## CaSnO3/K0.5Ag0.5Ta0.5Nb0.5O3 on NaSbO3(001)
an ML model of a dielectric-dependent hybrid+SOC results
remark: this method failed a lab check
conduction-band offset (second layer minus the first layer): -1.24 eV

## β-Al1.25Ga0.75O3/β-Al0.5In0.25Ga1.25O3 on β-Al0.25Ga1.75O3(010)
an ML model of a dielectric-dependent hybrid+SOC results
remark: this method failed a lab check
conduction-band offset (second layer minus the first layer): -1.10 eV

## NaTaO<sub>3</sub>/NaNbO<sub>3</sub>, strained to SrTiO<sub>3</sub> (001)
an ML model of a dielectric-dependent hybrid+SOC results
remark: this method failed a lab check
conduction-band offset (second layer minus the first layer): -0.77 eV

## PbHfO<sub>3</sub>/KSb<sub>0.25</sub>Nb<sub>0.75</sub>O<sub>3</sub>, strained to BaSnO<sub>3</sub> (001)
an ML model of a dielectric-dependent hybrid+SOC results
remark: this method failed a lab check
conduction-band offset (second layer minus the first layer): -1.21 eV

## NaTaO3/Sr0.5Pb0.5SnO3 on SrTiO3(001)
an ML model of a dielectric-dependent hybrid+SOC results
remark: this method failed a lab check
conduction-band offset (second layer minus the first layer): -0.05 eV

## La0.5Bi0.5Sc0.25Lu0.75O3/KTa0.5Nb0.5O3 on KNbO3(001)
an ML model of a dielectric-dependent hybrid+SOC results
remark: this method failed a lab check
conduction-band offset (second layer minus the first layer): -1.61 eV

## CaTi<sub>0.5</sub>Sn<sub>0.5</sub>O<sub>3</sub>/Pb<sub>0.5</sub>Ba<sub>0.5</sub>TiO<sub>3</sub>, strained to SrTiO<sub>3</sub> (001)
an ML model of a dielectric-dependent hybrid+SOC results
remark: this method failed a lab check
conduction-band offset (second layer minus the first layer): -1.33 eV

## β-Ga<sub>1.75</sub>Al<sub>0.25</sub>O<sub>3</sub>/β-Ga<sub>2</sub>S<sub>3</sub>, strained to β-Ga<sub>2</sub>O<sub>3</sub> (010)
an ML model of a dielectric-dependent hybrid+SOC results
remark: this method failed a lab check
conduction-band offset (second layer minus the first layer): -0.22 eV